Estimates, from a fitted model

Each compound, then its ML-estimated static dielectric constant
Co0.53Fe2.47O4 | 17.2
K4TbIBr6 | 6.1
Ca4PrB2.96Co0.04O10 | 10.8
Pb0.91Sn0.09Se | 291
tetragonal Li2CaAs4O12 [P4/nbm] | 8.4
SbI5 | 8.7
tetragonal Si0.25Hf0.75O2 [P4_2/mnm] | 18.3
Ag3BiS3 | 30.9
K10Ca2Al4Si4O21 | 8.2
Zn2MoO4 | 14.1
DyAgS2 | 15.1
Bi3CuCo3S8O10 | 14.9
HoH5C4SN2O7 | 6.3
Au1.4Co0.6O3 [C2/m] | 10.0
GaAs0.98N0.02 | 13.1
Pr1.1Bi0.9O3 | 33.2
SrSiMoO6 | 14.5
YCdO3 | 13.1
ZrZn3O5 | 14.3
CsBiMoWO8 | 26.4
CdTc2SnO10 | 8.6
Hf2Te4Br2O11 | 15.3
Y2ZnSnO6 | 14.7
PrScO2.95Si0.05 | 24.6